Estimates for ideal, clean interfaces

cubic Ge(111)/trigonal SrMg$_2$As$_2$(0001) junction
functional: surrogate r²SCAN+rVV10
interface separation energy: 1.19 J/m²

emplectite BiCuS$_2$(001)/rhombohedral RbLuS$_2$(10$\bar{1}$4) junction
functional: surrogate r²SCAN+rVV10
interface separation energy: 0.45 J/m²

Cmcm YGe(010) on P63/mmc Tc(0001)
functional: surrogate r²SCAN+rVV10
interface separation energy: 3.45 J/m²

B2 ErMg(100)/hexagonal V$_2$AlC(0001) junction
functional: surrogate r²SCAN+rVV10
interface separation energy: 3.16 J/m²

I4/m Nb21S8(110) on P63/mmc Cr2AlC(0001)
functional: surrogate r²SCAN+rVV10
interface separation energy: 4.39 J/m²

P21/m Bi2In4S9(100) on Fm-3m MnS(100)
functional: surrogate r²SCAN+rVV10
interface separation energy: 0.44 J/m²

tetragonal Hf$_2$Si(001)/hexagonal Ti(10$\bar{1}$0) junction
functional: surrogate r²SCAN+rVV10
interface separation energy: 4.34 J/m²

orthorhombic FeAl$_3$Si$_2$(110)/tetragonal La$_2$Pd$_2$O$_5$(110) junction
functional: surrogate r²SCAN+rVV10
remark: this method failed a lab check: work of separation
interface separation energy: 1.9 J/m²

1T-PtTe$_2$(0001)/orthorhombic SrGd$_2$O$_4$(001) junction
functional: surrogate r²SCAN+rVV10
remark: this method failed a lab check: work of separation
interface separation energy: 0.47 J/m²

α-MoGe$_2$(001)/wurtz-stannite Cu$_2$CdSiS$_4$(110) junction
functional: surrogate r²SCAN+rVV10
remark: this method failed a lab check: work of separation
interface separation energy: 1.28 J/m²

cubic SrTiO$_3$(110)/orthorhombic CaTiO$_3$(100) junction
functional: surrogate r²SCAN+rVV10
interface separation energy: 2.81 J/m²

tetragonal CuAu(001)/tetragonal Ni$_2$B(110) junction
functional: surrogate r²SCAN+rVV10
interface separation energy: 3.99 J/m²

half-Heusler VFeSb(100)/orthorhombic CaZrO$_3$(010) junction
functional: surrogate r²SCAN+rVV10
interface separation energy: 1.7 J/m²

hexagonal NbAu$_2$(10$\bar{1}$1)/tetragonal TaTe$_4$(100) junction
functional: surrogate r²SCAN+rVV10
interface separation energy: 1.38 J/m²

C2/m Ni3Sn4(100) on P6422 TaSi2(10-11)
functional: surrogate r²SCAN+rVV10
interface separation energy: 2.79 J/m²

trigonal TiTe$_2$(0001)/cubic SrMg(111) junction
functional: surrogate r²SCAN+rVV10
interface separation energy: 1.38 J/m²